Estimated by a model fitted to DFT

Task: estimate the ML-predicted HSE06 result for a pair made of a substitutional S impurity at the O site and a substitutional Si impurity at the Zr site (S_{O}–Si_{Zr}) in monoclinic ZrO2.
Answer: Eb (> 0 is attractive) for S_{O}^0 + Si_{Zr}^2- -> (S_{O}–Si_{Zr})^2- 0.83 eV

Q: What does surrogate HSE06 give for a pair made of a substitutional Al impurity at the B site and a substitutional O impurity at the N site (Al_{B}–O_{N}) in c-BN?
A: The Eb (> 0 is attractive) for Al_{B}^0 + O_{N}^- -> (Al_{B}–O_{N})^- is 1.54 eV.

Q: What does estimated HSE06 give for a pair made of a substitutional Si atom and a C interstitial (Si_{C}–C_{i}) in diamond (C)?
A: The Eb (> 0 is attractive) for Si_{C}^0 + C_{i}^+ -> (Si_{C}–C_{i})^+ is 1.29 eV.

Task: estimate the ML-predicted HSE06 result for Mo on Sc's site next to interstitial F in cubic Sc2O3 (space group Ia-3).
Answer: Eb (> 0 is attractive) for Mo_{Sc}^0 + F_{i}^- -> (Mo_{Sc}–F_{i})^- 0.21 eV

Task: estimate the surrogate HSE06 result for a pair made of a substitutional Ag impurity at the Si site and interstitial Na (Ag_{Si}–Na_{i}) in α-quartz SiO2 (space group P3221).
Answer: Eb (> 0 is attractive) for Ag_{Si}^0 + Na_{i}^+ -> (Ag_{Si}–Na_{i})^+ 0.88 eV

Task: estimate the ML-HSE06 result for Li on Ga's site next to interstitial O in β-Ga2O3 (space group C2/m).
Answer: Eb (> 0 is attractive) for neutral pair from neutral constituents 2.1 eV

Task: estimate the ML-estimated HSE06 result for a pair made of a substitutional Ga impurity at the Ce site and the Ce vacancy (Ga_{Ce}–V_{Ce}) in ceria (CeO2) (space group Fm-3m).
Answer: Eb (> 0 is attractive) for Ga_{Ce}^- + V_{Ce}^- -> (Ga_{Ce}–V_{Ce})^2- 0.72 eV

Q: What does estimated HSE06 give for Ta on In's site next to interstitial F in bixbyite In2O3 (space group Ia-3)?
A: The Eb (> 0 is attractive) for n-type limit, EF = Ec is 0.99 eV.